Surrogate-model predictions

film of Zr (10-10) [P63/mmc] on Nb3Si2 (100) [P4/mbm] by estimated r²SCAN+rVV10 -> ideal work of separation (W_sep) 4.1 J m⁻²
Cmcm ZrSi2(021) on Fm-3m Pd(111) by estimated r²SCAN+rVV10 -> ideal work of separation (W_sep) 4.3 J m⁻²